compound, symmetry, functional, remark, result
(110) ordered Nb0.5Ta1.5Si surface, "Fmm2, no. 42", ML-r2SCAN meta-GGA, -, surface energy 2.78 J m-2
a-Si0.48Zr0.39B0.13OxNy (N/(N+O) = 0.39), -, ML-r2SCAN meta-GGA, a learned potential made the glass, total dielectric constant (electronic + ionic) 12.5
InReF3, "Cm, no. 8", ML-r²SCAN+rVV10, without LO-TO splitting, highest-frequency Γ mode without LO–TO splitting 534 cm⁻¹
Sc4Ti15WN20, "P4/m, no. 83", ML-r2SCAN meta-GGA, -, incompressibility 283 GPa
Pt3Zr gate electrode on SiO2, -, ML-r2SCAN meta-GGA, a learned potential made the glass; this method failed a lab check, "Φ_m,eff 4.54 eV"
CsRbK4Bi2, "P-6m2, no. 187", ML-r²SCAN+rVV10, -, E_f -0.48 eV/atom
Ti74Y17Zr9 metallic glass, -, ML-r2SCAN meta-GGA, a learned potential made the glass, material density 4.77 g cm⁻³
AuInHfO5, "P212121, no. 19", ML-r2SCAN meta-GGA, -, incompressibility 146 GPa
a-Ge15S62W23, -, ML-r²SCAN+rVV10, a learned potential made the glass, ΔE_f -0.49 eV/atom
AlV on amorphous Al2O3, -, ML-r2SCAN meta-GGA, a learned potential made the glass; this method failed a lab check, "Φ_m,eff 3.73 eV"
HfCrPtZn, "I-4m2, no. 119", ML-r2SCAN meta-GGA, -, incompressibility 151 GPa
a-Si0.64Al0.36OxNy (N/(N+O) = 0.24), -, ML-r2SCAN meta-GGA, a learned potential made the glass, formation energy E_f -2.46 eV/atom